Surrogate-model predictions

crystal, functional, remark, work of separation W_sep [J/m2]
Im-3m Mo(100) on F-43m AlP(110), ML-estimated r2SCAN+rVV10, this method failed a lab check: work of separation, 3.39
boron phosphide (111)B (F-43m)/yttrium oxyfluoride (0001) (R-3m), ML-estimated r2SCAN+rVV10, -, 0.36
HfIr3(100) (Pm-3m)/platinum(100) (Fm-3m), ML-estimated r2SCAN+rVV10, -, 6.79
R-3m Pt2Te3(0001) on P-31m Ta2N(0001), ML-estimated r2SCAN+rVV10, -, 2.22
PdHg(110) (P4/mmm)/zinc metatitanate (0001) (R-3), ML-estimated r2SCAN+rVV10, this method failed a lab check: work of separation, 0.91
Aem2 Ta3S2(010) on Fd-3m Si(110), ML-estimated r2SCAN+rVV10, this method failed a lab check: work of separation, 0.85
Fm-3m Co(110) on Pm-3m CsPbBr3(100), ML-estimated r2SCAN+rVV10, this method failed a lab check: work of separation, 1.34
yttrium diboride (10-11) (P6/mmm)/barium hydride iodide (001) (P4/nmm), ML-estimated r2SCAN+rVV10, this method failed a lab check: work of separation, 0.57
zirconium monosulfide (001) (P4/nmm)/calcium bromide (100) (Pnnm), ML-estimated r2SCAN+rVV10, this method failed a lab check: work of separation, 0.26
BiCuS2(100) (Pnma)/lithium sulfide (111) (Fm-3m), ML-estimated r2SCAN+rVV10, -, 0.46
Pt3Sn(111) on RuO2(110) (rutile structure), ML-estimated r2SCAN+rVV10, "this method has passed no lab check, and failed one on pairs that react", 1.64
indium bismuthide (001) (P4/nmm)/nickel antimonide (10-10) (P6_3/mmc), ML-estimated r2SCAN+rVV10, -, 0.95
silver(001) on ruthenium diboride-structured osmium diboride (210), ML-estimated r2SCAN+rVV10, "this method has passed no lab check, and failed one on pairs that react", 2.19
palladium(111) (Fm-3m)/titanium(10-10) (P6_3/mmc), ML-estimated r2SCAN+rVV10, -, 5.48
Pnma GdScO3(110) on P42/m La2Pd2O5(110), ML-estimated r2SCAN+rVV10, -, 1.71
ZrMo2(111) (Fd-3m)/scandium tantalate (010) (P2/c), ML-estimated r2SCAN+rVV10, this method failed a lab check: work of separation, 1.92
Cu3Al(001) (Pmmn)/YNi2(111) (Fd-3m), ML-estimated r2SCAN+rVV10, -, 3.29
Fm-3m Cs2ZrCl6(110) on P42/n Ag4SiO4(111), ML-estimated r2SCAN+rVV10, -, 0.39
tetrairon nitride (111) (Pm-3m)/HoHg(110) (Pm-3m), ML-estimated r2SCAN+rVV10, -, 3.1
technetium(10-10) (P6_3/mmc)/calcium carbonate (10-14) (R-3c), ML-estimated r2SCAN+rVV10, this method failed a lab check: work of separation, 0.92
Pnma Cr3C2(001) on Fm-3m HoTe(100), ML-estimated r2SCAN+rVV10, -, 2.27
KLaO2(10-14) (R-3m)/magnesium indium sulfide (100) (Fd-3m), ML-estimated r2SCAN+rVV10, -, 0.73
thorium monotelluride (110) (Pm-3m)/Co2MnSi(110) (Fm-3m), ML-estimated r2SCAN+rVV10, -, 2.84
CuAl(001) (C2/m)/carbon(0001) (P6_3/mmc), ML-estimated r2SCAN+rVV10, -, 0.47